Estimated by a model fitted to DFT

At the ML-predicted r2SCAN+rVV10 level, PdCu3(110) (Pm-3m) on YNiBi(110) (F-43m) (remark: this method failed a lab check: work of separation) shows a work of separation per unit area of 2.67 J/m2.

According to ML-predicted r2SCAN+rVV10, Pnma SrRuO3(010) on Pnma Sb2S3(101) (remark: this method failed a lab check: work of separation) has a work of separation per unit area of 1.33 J/m2.

According to ML-predicted r2SCAN+rVV10, CrSBr(001) (Pmmn) on KBiS2(11-20) (R-3m) has a work of separation per unit area of 0.26 J/m2.

At the ML-predicted r2SCAN+rVV10 level, PdTe2(0001) (P-3m1) on CrB(010) (Cmcm) shows a work of separation per unit area of 2.49 J/m2.

At the ML-predicted r2SCAN+rVV10 level, Sr2TiO4(001) (I4/mmm) on BaZnOS(010) (Cmcm) shows a work of separation per unit area of 0.39 J/m2.

At the ML-predicted r2SCAN+rVV10 level, Os(0001) on LaScO3(001) (orthorhombic perovskite structure) (remark: this method failed a lab check: a work of adhesion's change between two substrates) shows an interface separation energy of 1.65 J/m2.

At the ML-predicted r2SCAN+rVV10 level, WN(0001) (P-6m2) on CuS(0001) (P63/mmc) shows a work of separation per unit area of 3.21 J/m2.

At the ML-predicted r2SCAN+rVV10 level, Cd(10-10) (P63/mmc) on ZnGeAs2(110) (I-42d) (remark: this method failed a lab check: work of separation) shows a work of separation per unit area of 1.01 J/m2.

According to ML-predicted r2SCAN+rVV10, ZnTe(100) (F-43m) on SrZnF4(001) (I41/a) has a work of separation per unit area of 0.35 J/m2.

According to ML-predicted r2SCAN+rVV10, Ta2N(0001) (P-31m) on In(101) (I4/mmm) has a work of separation per unit area of 3.08 J/m2.

According to ML-predicted r2SCAN+rVV10, the Mg(0001)/B-terminated NbB2(0001) interface (remark: this method has passed no lab check, and failed one on pairs that react) has an interface separation energy of 3.06 J/m2.

At the ML-predicted r2SCAN+rVV10 level, YRh2(111) (Fd-3m) on MoS2(0001) (R3m) (remark: this method failed a lab check: work of separation) shows a work of separation per unit area of 1.89 J/m2.

According to ML-predicted r2SCAN+rVV10, Ce(111) on ThO2(110) (fluorite structure) (remark: this method failed a lab check: a work of adhesion's change between two substrates) has an interface separation energy of 1.78 J/m2.

At the ML-predicted r2SCAN+rVV10 level, Pm-3m MgAu(110) on P63/mmc Zr(10-10) shows a work of separation per unit area of 2.63 J/m2.

According to ML-predicted r2SCAN+rVV10, Ti4O5(001) (I4/m) on SiO2(10-11) (P3221) (remark: this method failed a lab check: work of separation) has a work of separation per unit area of 2.54 J/m2.

At the ML-predicted r2SCAN+rVV10 level, Ti(10-11) (P63/mmc) on Ba2TiSi2O8(100) (P4bm) (remark: this method failed a lab check: work of separation) shows a work of separation per unit area of 1.48 J/m2.

According to ML-predicted r2SCAN+rVV10, Bi(0001) on Nb2O5(110) (B-type pentoxide structure) (remark: this method failed a lab check: a work of adhesion's change between two substrates) has an interface separation energy of 0.4 J/m2.

At the ML-predicted r2SCAN+rVV10 level, Cs(110) (Im-3m) on SiC(110) (F-43m) (remark: this method failed a lab check: work of separation) shows a work of separation per unit area of 0.97 J/m2.

At the ML-predicted r2SCAN+rVV10 level, LaPt2(110) (Fd-3m) on TiSi2(021) (Cmcm) shows a work of separation per unit area of 3.19 J/m2.

According to ML-predicted r2SCAN+rVV10, MnAs(10-11) (P63/mmc) on RuO2(101) (P42/mnm) has a work of separation per unit area of 1.84 J/m2.

According to ML-predicted r2SCAN+rVV10, TaO2(101) (P42/mnm) on La4Ti3O12(0001) (R-3) (remark: this method failed a lab check: work of separation) has a work of separation per unit area of 1.43 J/m2.

At the ML-predicted r2SCAN+rVV10 level, Ca(001) on HfO2(−111) (baddeleyite structure) (remark: this method failed a lab check: a work of adhesion's change between two substrates) shows an interface separation energy of 1.31 J/m2.

At the ML-predicted r2SCAN+rVV10 level, Ni3C(01-12) (R-3c) on YSi2(11-20) (P6/mmm) shows a work of separation per unit area of 3.74 J/m2.

According to ML-predicted r2SCAN+rVV10, Fm-3m Ni(111) on I4/m Nb5Se4(110) has a work of separation per unit area of 2.43 J/m2.

At the ML-predicted r2SCAN+rVV10 level, Ti5Si4(100) (P41212) on BaH2(001) (Pnma) (remark: this method failed a lab check: work of separation) shows a work of separation per unit area of 1.37 J/m2.

At the ML-predicted r2SCAN+rVV10 level, Ni3Sn4(100) (C2/m) on Ba2NF(10-14) (R-3m) (remark: this method failed a lab check: work of separation) shows a work of separation per unit area of 1.79 J/m2.

According to ML-predicted r2SCAN+rVV10, Ca3WO6(10-1) (P21/c) on ZnCr2O4(110) (Fd-3m) has a work of separation per unit area of 2.62 J/m2.

According to ML-predicted r2SCAN+rVV10, PdGe(111) (Pnma) on ZrO2(101) (P42/nmc) (remark: this method failed a lab check: work of separation) has a work of separation per unit area of 0.97 J/m2.

According to ML-predicted r2SCAN+rVV10, ZrGe2(010) (Cmcm) on ZrB12(111) (Fm-3m) has a work of separation per unit area of 4.14 J/m2.

At the ML-predicted r2SCAN+rVV10 level, the Mg(0001)/CaWO4(001) interface (remark: this method failed a lab check: a work of adhesion's change between two substrates) shows an interface separation energy of 0.52 J/m2.

According to ML-predicted r2SCAN+rVV10, P21/c Co2Al9(101) on P63/mmc MoTe2(0001) (remark: this method failed a lab check: work of separation) has a work of separation per unit area of 0.96 J/m2.

According to ML-predicted r2SCAN+rVV10, Cs2PbCl6(111) (Fm-3m) on PbS(111) (Fm-3m) has a work of separation per unit area of 0.44 J/m2.